Properties predicted by machine learning for known or invented materials (not calculations).

Q: What does ML-r2SCAN give for BaThS₃ in Pm3̄m, No. 221?
A: The ΔE_f is -2.26 eV per atom.

Q: What does ML-r2SCAN+rVV10 give for the Nb₃AsP₂O₁₂ (101̄4) surface in R3̄m, No. 166 (from the bulk band edges)?
A: The valence band maximum below the vacuum level is 7.02 eV.

Q: What does ML-r2SCAN give for the CaGaAl₂ (110) surface in Pnma, No. 62?
A: The electron work function is 3.71 eV.

Task: estimate the ML-r2SCAN with HSE06 band edges result for the point defect Ge_Pa in RbBaPaO₄ in I4mm, No. 107 (remark: further charges may be stable).
Answer: (-1/0) level relative to the valence band maximum 2.47 eV

Q: What does ML-r2SCAN+rVV10 give for ML GeS contacted by TaSe₂?
A: The unrelaxed work of separation W_sep is 0.33 J/m².

Task: estimate the ML-PBEsol+U result for Ac2MgIrO6 in P21/c (remark: without LO-TO splitting).
Answer: top zone-centre optical mode 685 1/cm

Q: What does ML-HSE06 give for Cd₂Te₅SeS in P1̄, No. 2?
A: The predicted E_g is 0.91 eV.

Task: estimate the ML-r2SCAN+rVV10 result for lithium orthothiosilicate in Cmcm, No. 63.
Answer: ΔE_f -1.33 eV per atom

Q: What does ML-r2SCAN+rVV10 give for melt-quenched amorphous Sn₀.₇₅Ba₀.₁₃B₀.₁₂OxNy (N/(N+O) = 0.76) (remark: a learned potential made the glass)?
A: The formation energy E_f is -0.69 eV per atom.

Q: What does ML-r2SCAN+rVV10 with HSE06 band edges give for ML PdSe₂ contacted by TaN(110) (remark: this method failed a lab check)?
A: The n-type SBH is 1.19 eV.

Task: estimate the ML-r2SCAN with HSE06 band edges result for the AlGaN₂(0001)–Ta₅Si₃ interface (remark: this method failed a lab check).
Answer: n-type SBH 1.73 eV

Task: estimate the ML-r2SCAN+rVV10 result for bilayer black selenium (remark: this method failed a lab check).
Answer: work of adhesion 0.298 J/m²